Machine-learning estimates, not calculations

surrogate HSE06 predicts that the nearest-neighbour configuration of a vacancy on the Si sublattice and Li substituting for Si in sinoite (Si2N2O) (remark: shallow levels aren't counted) has a transition level above valence band (-1/-2) of 3.04 eV. estimated HSE06 gives K on Sn's site next to Si on Sn's site in litharge-type SnO (remark: shallow levels aren't counted) a transition level above valence band (0/-1) of 0.12 eV. ML-HSE06 gives La on Zn's site next to interstitial In in crystalline InGaZnO4, with Ga and Zn ordered in rows (remark: shallow levels aren't counted) a transition level above valence band (+2/+1) of 2.86 eV. estimated HSE06 gives Zr at a B site next to an extra, interstitial Cr atom in cubic BN (remark: shallow levels aren't counted) a transition level above valence band (+1/0) of 4.14 eV. surrogate HSE06 gives C on O's site next to W on Hf's site in monoclinic HfO2 (P21/c) (remark: shallow levels aren't counted) a (-1/-2) level measured from the valence band maximum of 4.77 eV. surrogate HSE06 gives Na on the Si sublattice immediately neighbouring one S atom in place of a host O atom in α-quartz SiO2 (remark: shallow levels aren't counted) a ε(-1/-3) above the valence band maximum of 5.16 eV. ML-estimated HSE06 gives Y on Zr's site next to interstitial Li in baddeleyite (ZrO2) (remark: shallow levels aren't counted) a 0/-1 level relative to the VBM of 5.2 eV. ML-HSE06 predicts that a V_As vacancy beside Ag substituting for Ga in zinc-blende GaAs (F-43m) (remark: shallow levels aren't counted) has a ε(-1/-3) referenced to the valence band edge of 1.32 eV. ML-estimated HSE06 gives the 1NN complex of La substituting for Al with substitutional Zn on the Al site in wurtzite AlN (remark: shallow levels aren't counted) a ε(+1/0) − E_V of 0.49 eV. ML-estimated HSE06 gives the Mg-on-Si substitution adjacent to the Se_C substitutional defect in 4H-SiC (remark: shallow levels aren't counted) a ε(+1/0) − E_V of 0.36 eV. ML-estimated HSE06 predicts that Li at a site normally held by Ga with substitutional P on the O site as its nearest neighbour in β-Ga2O3 (remark: shallow levels aren't counted) has a location of ε(+5/+3) above the valence band edge of 1.69 eV. ML-estimated HSE06 gives a nearest-neighbor pair of an extra, interstitial fluorine atom and chromium on the silicon site in silicon (remark: shallow levels aren't counted) a +1/0 thermodynamic level (from VBM) of 0.81 eV. surrogate HSE06 predicts that As on the Ga sublattice paired with Sr substituting for Ga at nearest-neighbour distance in alpha-GaN (remark: shallow levels aren't counted) has a ε(+2/+1) referenced to the valence band edge of 0.04 eV. estimated HSE06 gives a N atom at an interstitial site beside Y at a Hf site in HfZrO4 (Pc) (an ordered alloy) (remark: shallow levels aren't counted) a transition level for +2/+1 relative to the VBM of 1.35 eV. ML-HSE06 gives the N_O-Na_Al pair in α-Al2O3 (remark: shallow levels aren't counted) a -2/-3 thermodynamic level (from VBM) of 4.58 eV. ML-estimated HSE06 gives a gallium atom occupying a silicon site paired with substitutional tin on the silicon sublattice in beta-Si3N4 (P63/m) (remark: shallow levels aren't counted) a (0/-1) level measured from the valence band maximum of 0.64 eV.